Machine-learning estimates, not calculations

We ran surrogate r2SCAN+rVV10 on a rhombohedral RhF₃ (0001)/monoclinic Nb₂O₅ (100) junction and found that its work of separation is 1.17 J/m².

We ran surrogate r2SCAN+rVV10 on Fd-3m C(111) on R-3c NaNO3(0001) and found that its work of separation is 1.74 J/m².

We ran surrogate r2SCAN+rVV10 on an InSe (0001) [P6₃/mmc]/cubic ZnFe₂O₄ (111) junction and found that its work of separation is 0.41 J/m².

When a Fe2P-type Pd₂Si (0001)/hexagonal La (0001) junction is calculated with surrogate r2SCAN+rVV10, the work of separation is 3.19 J/m².

When P3121 Te(10-10) on Fm-3m PbS(100) is calculated with surrogate r2SCAN+rVV10, the work of separation is 0.33 J/m².

We ran surrogate r2SCAN+rVV10 on R-3m Bi(01-12) on F-43m NbRuSb(110) (remark: this method failed a lab check: work of separation) and found that its work of separation is 1.59 J/m².

When a cubic LaRh₂ (110)/face-centered cubic Rh (111) junction is calculated with surrogate r2SCAN+rVV10, the work of separation is 3.83 J/m².

When a cubic TiN (100)/tetragonal Mo₂B (211) junction is calculated with surrogate r2SCAN+rVV10, the work of separation is 2.46 J/m².